Estimated by a model fitted to DFT

At the ML-estimated r²SCAN+rVV10 level, monoclinic Ta2O5(111) on a triclinic CaGe2O5(010) substrate shows a work of separation of 1.37 J/m². According to ML-estimated r²SCAN+rVV10, cubic HfRu(100) on a monoclinic Sc2Si2O7(010) substrate (remark: this method failed a lab check: work of separation) has a work of separation of 1.81 J/m². At the ML-estimated r²SCAN+rVV10 level, orthorhombic ZrPtGe(100) on a PbFCl-type NdSF(001) substrate (remark: this method failed a lab check: work of separation) shows a work of separation of 2.17 J/m². According to ML-estimated r²SCAN+rVV10, Pt(111) on Zr-ended SrZrO3(101) (orthorhombic perovskite structure) (remark: this method failed a lab check: a work of adhesion's change between two substrates) has a work of separation of 1.43 J/m². According to ML-estimated r²SCAN+rVV10, fcc Au(100) on a cubic FeRh(110) substrate has a work of separation of 3.45 J/m². At the ML-estimated r²SCAN+rVV10 level, hexagonal Be(0001) on a cubic TiIr3(100) substrate shows a work of separation of 5.22 J/m². According to ML-estimated r²SCAN+rVV10, P6/mmm AlB2(0001) on Pm-3n Nb3Te(100) has a work of separation of 3.83 J/m². At the ML-estimated r²SCAN+rVV10 level, hexagonal ZnO(10-10) on a perovskite GdScO3(110) substrate shows a work of separation of 1.51 J/m². According to ML-estimated r²SCAN+rVV10, hexagonal AlN(10-10) on a loellingite FeAs2(010) substrate has a work of separation of 1.61 J/m². According to ML-estimated r²SCAN+rVV10, antifluorite Mg2Si(111) on a hexagonal Na3As(0001) substrate has a work of separation of 0.66 J/m². According to ML-estimated r²SCAN+rVV10, P6222 TaGe2(10-11) on Fm-3m Ir(111) has a work of separation of 3.97 J/m². At the ML-estimated r²SCAN+rVV10 level, hexagonal WC(10-10) on a tetragonal TiAlN2(001) [rock salt (100)] substrate shows a work of separation of 4.31 J/m².